ML-r²SCAN gives LaO3Y [R-3] a mn* parallel to the (001) plane of 0.65 m0.

ML-r2SCAN+rVV10 gives Sb2Te9As2Pb3 [R-3m] a mn* parallel to the (001) plane of 0.161 m0.

ML-r2SCAN+U gives NiO9RbV3 [R32] a mn* parallel to the (001) plane of 5.3 m0.

ML-r²SCAN gives F5KORb2Zr [I4mm] a mn* parallel to the (001) plane of 0.61 m0.

ML-r2SCAN+U gives MgCuSnF6 [P312] a mn* parallel to the (001) plane of 12.9 m0.

ML-r²SCAN predicts that Sc16TiGe15O56 [R-3m] has a mn* parallel to the (001) plane of 4.3 m0.

ML-r2SCAN+rVV10 gives GaPSe4 [P-4m2] a mn* parallel to the (001) plane of 0.68 m0.

ML-r2SCAN+rVV10 predicts that Ba2LaPaTe6 [R3] has a mn* parallel to the (001) plane of 25.3 m0.